# Values estimated by a neural network for possibly hypothetical materials

With an ML model of a dielectric-dependent hybrid + spin-orbit coupling, we obtain for the Ba0.5Pb0.5TiO3/KTa0.25Nb0.75O3 heterojunction, (001) orientation, at the in-plane lattice constant of K0.5Ag0.5Ta0.75Nb0.25O3 (remark: this method failed a lab check) a conduction band offset (second layer relative to the first layer) of -0.36 eV.